formula  symmetry  case  functional  remark  result
potassium sodium barium oxide (KNa5Ba3O6)  No. 11  potassium monovacancy, in the growth environment that most promotes this defect  ML-r2SCAN with HSE06 band edges  further charges may be stable  formation energy (EF = Eg/2) -0.32 eV
lanthanum cadmium niobium nitride (LaCd2NbN4)  No. 31  lithium atom occupying a cadmium lattice site, in the growth environment that most promotes this defect  ML-r2SCAN with HSE06 band edges  further charges may be stable  formation energy (EF = Eg/2) 1.17 eV
gallium aluminum oxide (Ga2Al4O9)  No. 165  sodium at an interstitial site  an ML model of the study of a defect (r2SCAN, against HSE06's band edges)  further charges may be stable  E_form (mid-gap Fermi level, growth conditions favoring the defect) 3.74 eV
SrTa8O14  Pbam  interstitial Au  an ML model of the study of a defect (r2SCAN, against HSE06's band edges)  further charges may be stable  E_form (mid-gap Fermi level, growth conditions favoring the defect) 4.22 eV
BaSnTeO6  No. 149  tellurium on the tin site, in the growth environment that most promotes this defect  ML-r2SCAN with HSE06 band edges  further charges may be stable  formation energy (EF = Eg/2) -0.15 eV
Ba3Y4TiZn4Se15  No. 36  chromium atom occupying a titanium lattice site, in the growth environment that most promotes this defect  ML-r2SCAN+rVV10 with HSE06 band edges  further charges may be stable  formation energy (EF = Eg/2) 0.39 eV
titanium mercury sulfide (TiHgS3)  No. 62  mercury monovacancy, in the growth environment that most promotes this defect  ML-r2SCAN+rVV10 with HSE06 band edges  further charges may be stable  formation energy (EF = Eg/2) 0.96 eV
cobalt scandium oxide (Co3ScO6)  No. 148  cobalt monovacancy, in the growth environment that most promotes this defect  ML-r2SCAN with HSE06 band edges  further charges may be stable  formation energy (EF = Eg/2) 3.43 eV
Sb2S3  No. 62  titanium atom occupying an antimony lattice site, in the growth environment that most promotes this defect  ML-r2SCAN+rVV10 with HSE06 band edges  further charges may be stable  formation energy (EF = Eg/2) 0.97 eV
magnesium mercury zinc selenide (MgHgZn2Se4)  No. 121  copper at an interstitial site  an ML model of the study of a defect (r2SCAN+rVV10, against HSE06's band edges)  further charges may be stable  E_form (mid-gap Fermi level, growth conditions favoring the defect) 0.89 eV
CuBSeS  No. 9  praseodymium atom occupying a copper lattice site, in the growth environment that most promotes this defect  ML-r2SCAN with HSE06 band edges  further charges may be stable  formation energy (EF = Eg/2) 5.44 eV
C4H6NiS6  No. 14  sulfur on the nickel site, in the growth environment that most promotes this defect  ML-r2SCAN+rVV10 with HSE06 band edges  further charges may be stable  formation energy (EF = Eg/2) 0.92 eV
CaSnAsP  No. 24  phosphorus monovacancy, in the growth environment that most promotes this defect  ML-r2SCAN+rVV10 with HSE06 band edges  further charges may be stable  formation energy (EF = Eg/2) 1.60 eV
BaAlGaTeSe2  No. 63  silver at an interstitial site, in the growth environment that most promotes this defect  ML-r2SCAN+rVV10 with HSE06 band edges  further charges may be stable  formation energy (EF = Eg/2) 0.72 eV
lithium cerium selenide (Li8CeSe6)  No. 148  selenium on the cerium site, in the growth environment that most promotes this defect  ML-r2SCAN with HSE06 band edges  further charges may be stable  formation energy (EF = Eg/2) 2.18 eV
Y3CuGeTe7  No. 2  copper on the yttrium site, in the growth environment that most promotes this defect  ML-r2SCAN with HSE06 band edges  further charges may be stable  formation energy (EF = Eg/2) 1.21 eV
zinc aluminum phosphide (ZnAlP3)  No. 34  zinc self-interstitial, in the growth environment that most promotes this defect  ML-r2SCAN with HSE06 band edges  further charges may be stable  formation energy (EF = Eg/2) 2.21 eV
Sb2Te3  No. 12  nitrogen at an interstitial site, in the growth environment that most promotes this defect  ML-r2SCAN+rVV10 with HSE06 band edges  further charges may be stable  formation energy (EF = Eg/2) 2.92 eV
YAl3(BO3)4  R32  Zr on Y's site, in the growth that favours it most  ML-r2SCAN with HSE06 band edges  further charges may be stable  formation energy (EF = Eg/2) 0.40 eV
BaHfF6  Cmme  Ru on Hf's site, in the growth that favours it most  ML-r2SCAN with HSE06 band edges  further charges may be stable  formation energy (EF = Eg/2) 1.05 eV
Tl2Cd3P2S9  No. 8  sodium at an interstitial site  an ML model of the study of a defect (r2SCAN, against HSE06's band edges)  further charges may be stable  E_form (mid-gap Fermi level, growth conditions favoring the defect) 0.85 eV
Ag3AsS4  No. 31  silver self-interstitial, in the growth environment that most promotes this defect  ML-r2SCAN with HSE06 band edges  further charges may be stable  formation energy (EF = Eg/2) 0.61 eV
Al11O15N  No. 1  titanium atom occupying an aluminum lattice site, in the growth environment that most promotes this defect  ML-r2SCAN with HSE06 band edges  further charges may be stable  formation energy (EF = Eg/2) 1.08 eV
silver indium gallium telluride (AgInGa4Te8)  No. 5  tellurium on the indium site, in the growth environment that most promotes this defect  ML-r2SCAN+rVV10 with HSE06 band edges  further charges may be stable  formation energy (EF = Eg/2) 1.26 eV